Machine-learning estimates, not calculations

hexagonal Cr$_{2}$AlC(10$\bar{1}$0) on a bcc Li(110) substrate by estimated r2SCAN+rVV10 => work of separation (WoS) 1.98 J/m²
cubic ZrC(100) on a monoclinic Zn$_{3}$Mo$_{2}$O$_{9}$(001) substrate by estimated r2SCAN+rVV10 (remark: this method failed a lab check: work of separation) => work of separation (WoS) 1.68 J/m²
hexagonal Ti$_{2}$GaC(0001) on a hexagonal Hf$_{5}$Ge$_{3}$(10$\bar{1}$0) substrate by estimated r2SCAN+rVV10 => work of separation (WoS) 4.18 J/m²
rock-salt KF(100) on a cubic BaO(100) substrate by estimated r2SCAN+rVV10 => work of separation (WoS) 0.74 J/m²
hexagonal Co(10$\bar{1}$0) on an orthorhombic CuSbS$_{2}$(001) substrate by estimated r2SCAN+rVV10 (remark: this method failed a lab check: work of separation) => work of separation (WoS) 1.99 J/m²
hexagonal C(0001) on a hexagonal WS$_{2}$(0001) substrate by estimated r2SCAN+rVV10 (remark: this method failed a lab check: work of separation) => work of separation (WoS) 0.36 J/m²
Os(0001) on ZnF2(100) (rutile structure) by estimated r2SCAN+rVV10 (remark: this method has passed no lab check, and failed one on pairs that react) => interfacial cleavage energy 0.86 J/m²
orthorhombic CaBr$_{2}$(110) on an orthorhombic Te$_{2}$SO$_{7}$(010) substrate by estimated r2SCAN+rVV10 => work of separation (WoS) 0.24 J/m²
Pnma Ir2Si(100) on P21/m ZrSe3(001) by estimated r2SCAN+rVV10 (remark: this method failed a lab check: work of separation) => work of separation (WoS) 1.91 J/m²
orthorhombic PtGe(001) on a Heusler Co$_{2}$MnSn(100) substrate by estimated r2SCAN+rVV10 => work of separation (WoS) 3.3 J/m²
hexagonal Mg(10$\bar{1}$1) on a trigonal Si$_{3}$N$_{4}$(10$\bar{1}$0) substrate by estimated r2SCAN+rVV10 (remark: this method failed a lab check: work of separation) => work of separation (WoS) 2.02 J/m²
P-3m1 PtSe2(0001) on F-43m YNiSb(110) by estimated r2SCAN+rVV10 (remark: this method failed a lab check: work of separation) => work of separation (WoS) 1.2 J/m²